Estimates from a network trained on simulations for possibly hypothetical materials (not simulated directly)

[ML-r2SCAN meta-GGA] rhombohedral La3 Pt2 (No. 148): width of the hyperbolic frequency range = 0.000 eV
[ML-r2SCAN meta-GGA] trigonal Ir1 Ti4 W1 (No. 164): width of the hyperbolic frequency range = 0.000 eV
[ML-r2SCAN meta-GGA] orthorhombic Au1 Cr2 La6 Ru2 Zn5 (No. 65): width of the hyperbolic frequency range = 0.000 eV
[ML-r2SCAN meta-GGA] tetragonal Pd5 Pt4 Ru1 (No. 123): width of the hyperbolic frequency range = 0.000 eV